Mo5Ge3C (space group P63/mcm) was studied in ML-r²SCAN, where its zero-point energy equals 42 meV per atom.